Estimates, from a fitted model

# ML-estimated melting point [K]; ML-estimated formation enthalpy [eV/atom]
SOs, 1935 -0.29
Rb₃BiCl₆ (#225), 842 -1.74
Tl₂Ba(AsSe₃)₂, 776 -0.60
Zn₄Si₃Sn, 710 0.02
Li₂ZnSiS₄, 1265 -1.22
Hf₂Pb₆SO₁₂ (#62), 1257 -1.96
AgSeCN, 519 0.33
LuAl₀.₉₈Pd₄N₀.₀₂, 1678 -0.89